Estimated by a model fitted to DFT

We ran ML-predicted r2SCAN+rVV10 on Fm-3m YSe(100) on Pa-3 PtAs2(100) (remark: this method failed a lab check: work of separation) and found that its W_sep is 2.1 J m-2.
We ran ML-predicted r2SCAN+rVV10 on NaBr (100) (Fm-3m) with a CuAu (101) (P4/mmm) overlayer (remark: this method failed a lab check: work of separation) and found that its W_sep is 0.47 J m-2.
When Sn (100)/ScPO₄ (100) is calculated with ML-predicted r2SCAN+rVV10 (remark: this method failed a lab check: a work of adhesion's change between two substrates), the W_sep is 0.4 J m-2.
We ran ML-predicted r2SCAN+rVV10 on P21/c MoO2(10-1) on I4/mcm Ta2Ni(110) and found that its W_sep is 4.05 J m-2.
We ran ML-predicted r2SCAN+rVV10 on Rh (001)/rock salt-type TaN (001) (remark: this method has passed no lab check, and failed one on pairs that react) and found that its W_sep is 4.42 J m-2.
When HoRh (110) (Pm-3m) with a Nb₃Au (100) (Pm-3n) overlayer is calculated with ML-predicted r2SCAN+rVV10, the W_sep is 3.34 J m-2.
When YSi (111) (Cmcm) with a Ti₂AlN (10-10) (P6₃/mmc) overlayer is calculated with ML-predicted r2SCAN+rVV10, the W_sep is 1.53 J m-2.
When Mo₃Ge (100) (Pm-3n) with a VNi₃ (001) (I4/mmm) overlayer is calculated with ML-predicted r2SCAN+rVV10, the W_sep is 5 J m-2.
When WS₂ (0001) (P6₃/mmc) with a CaZnF₄ (101) (I4₁/a) overlayer is calculated with ML-predicted r2SCAN+rVV10, the W_sep is 0.29 J m-2.
We ran ML-predicted r2SCAN+rVV10 on P42/mnm SnO2(101) on P21/c Pb2O3(10-2) and found that its W_sep is 1.13 J m-2.
We ran ML-predicted r2SCAN+rVV10 on Pm-3m Sr3SnO(100) on Cmcm ZrSi(111) and found that its W_sep is 1.4 J m-2.
When MgPd (110) (Pm-3m) with a Pt₃Si (10-1) (C2/m) overlayer is calculated with ML-predicted r2SCAN+rVV10, the W_sep is 3.03 J m-2.
We ran ML-predicted r2SCAN+rVV10 on FeP₂ (010) (Pnnm) with a Ta₂O₅ (100) (C2/c) overlayer and found that its W_sep is 1.4 J m-2.
When Pm-3m ZrRu(100) on I4/mcm W5Si3(100) is calculated with ML-predicted r2SCAN+rVV10, the W_sep is 3.69 J m-2.
We ran ML-predicted r2SCAN+rVV10 on Fm-3m Co(100) on Pm-3m ZrRu(111) and found that its W_sep is 4.06 J m-2.
We ran ML-predicted r2SCAN+rVV10 on Cu₃VS₄ (110) (P-43m) with a Nb₃Au (110) (Pm-3n) overlayer (remark: this method failed a lab check: work of separation) and found that its W_sep is 2.88 J m-2.
When CuAu (001) (P4/mmm) with an Al (100) (Fm-3m) overlayer is calculated with ML-predicted r2SCAN+rVV10, the W_sep is 3.75 J m-2.
When PdGa (100) (P2₁3) with a Gd₂BiO₂ (001) (I4/mmm) overlayer is calculated with ML-predicted r2SCAN+rVV10, the W_sep is 2.28 J m-2.
When Ir (111) (Fm-3m) with a Mo₂N (001) (I4₁/amd) overlayer is calculated with ML-predicted r2SCAN+rVV10, the W_sep is 4.39 J m-2.
When DyCl₃ (021) (Cmcm) with a SrHg (100) (Pm-3m) overlayer is calculated with ML-predicted r2SCAN+rVV10 (remark: this method failed a lab check: work of separation), the W_sep is 1.33 J m-2.
When Al (110) (Fm-3m) with a HfB₂ (10-11) (P6/mmm) overlayer is calculated with ML-predicted r2SCAN+rVV10, the W_sep is 2.68 J m-2.
We ran ML-predicted r2SCAN+rVV10 on P-4m2 AlInP2(001) [zincblende (100)] on I-42d CdSnP2(100) and found that its W_sep is 0.81 J m-2.
We ran ML-predicted r2SCAN+rVV10 on Ba₂PbO₄ (001) (I4/mmm) with an InP (100) (F-43m) overlayer and found that its W_sep is 0.99 J m-2.
When AlN (11-20) (P6₃mc) with a HfSi (110) (Pnma) overlayer is calculated with ML-predicted r2SCAN+rVV10 (remark: this method failed a lab check: work of separation), the W_sep is 1.69 J m-2.
We ran ML-predicted r2SCAN+rVV10 on P63/mmc Be(0001) on I4/mmm TiAl3(001) and found that its W_sep is 3.48 J m-2.
When BaZrN₂ (001) (P4/nmm) with an YF₃ (010) (Pnma) overlayer is calculated with ML-predicted r2SCAN+rVV10, the W_sep is 0.45 J m-2.
We ran ML-predicted r2SCAN+rVV10 on WS₂ (0001) (P6₃/mmc) with an AlN (11-20) (P6₃mc) overlayer and found that its W_sep is 0.41 J m-2.
When Cmcm KCuO2(110) on Immm Na2PtO2(011) is calculated with ML-predicted r2SCAN+rVV10, the W_sep is 0.96 J m-2.
We ran ML-predicted r2SCAN+rVV10 on Zr(0001) on Ti-ended Ti2AlN(0001) (211 MAX structure) (remark: this method has passed no lab check, and failed one on pairs that react) and found that its W_sep is 4.1 J m-2.
When Ta (110)/B-terminated TaB₂ (0001) is calculated with ML-predicted r2SCAN+rVV10 (remark: this method has passed no lab check, and failed one on pairs that react), the W_sep is 6.3 J m-2.
When LaH₂ (111) (Fm-3m) with a TaSe₃ (001) (P2₁/m) overlayer is calculated with ML-predicted r2SCAN+rVV10, the W_sep is 1.86 J m-2.
When InF₃ (10-14) (R-3c) with an Ir₂Si (001) (Pnma) overlayer is calculated with ML-predicted r2SCAN+rVV10 (remark: this method failed a lab check: work of separation), the W_sep is 1.47 J m-2.